Estimated by a model fitted to DFT

A C_i interstitial beside a Ga atom occupying a C site in 4H-SiC (P63mc) was studied in ML-HSE06, where its equilibrium binding energy at mid-gap equals 1.85 eV.